Machine-learning estimates, not calculations

At the estimated r²SCAN level, chromium diffusing interstitially in hexagonal boron nitride (P6$_3$/mmc) (q = +1) shows a migration barrier of 0.31 eV.